Rough figures, taken from calculations and perturbed at random.

[approximate HSE06] The E(impurity in Si0.5Ge0.5) − E(impurity in Ge) for Tl_Ge or Tl_Si at the Si0.5Ge0.5/Ge(001) heterointerface (1.55×10¹⁴ per cm²) (remark: the alloy is an ordered stand-in) is 0.26 eV.
Modelling a N–Ta defect pair (N_O–Ta_Hf) in polar orthorhombic hafnia (No. 29) with approximate r²SCAN, one finds that the lowest energy found at a separation of 4.59 Å relative to the nearest-neighbor pair (charge state 0) is 0.36 eV.
For a F–vacancy defect pair (F_S–Vac_S) in 2H-molybdenum disulphide, approximate HSE06 gives the (0/−) charge transition level above the VBM as 1.12 eV.
With approximate r²SCAN, the partition energy in In0.5Ga0.5P relative to GaAs for Mg in place of Ga or In at the interface of In0.5Ga0.5P on GaAs(001) (1.56×10¹⁴ per cm²) is -0.1 eV.
In the approximate r²SCAN (Ansatz, on a learned potential's structure, mesh ang: 32) description of a Σ5(210) grain boundary in Cu with S in hole 1, the E_seg per defect is -1.4 eV.
For reference, the approximate r²SCAN with HSE06 band edges Schottky barrier Φn for WIr3 on AlN(0001) (remark: this method failed its lab check) is about 3.15 eV.
For WS2/In2Se3-tet bilayer, we find the approximate r²SCAN+rVV10 with HSE06 band edges electron barrier from the bottom layer into the top layer to be 0.16 eV.
